Approximate values from a learned model for materials that may not exist (not first-principles results):

Sr2MgWO6 [P21/c], (10-1) surface, from the bulk band edges by ML-HSE06 => ionization energy 7.47 eV
triclinic MgGa2Se2S2 [P1, #1] by ML-r²SCAN => effective hole mass 1.16 m₀
tetragonal Li4IrO4 [I4/m, #87] by ML-r²SCAN+rVV10 => low-frequency dielectric constant 9.3
(201)-oriented orthorhombic La2Fe3Si4 surface [Cmcm, #63] by ML-r²SCAN => work function φ 3.55 eV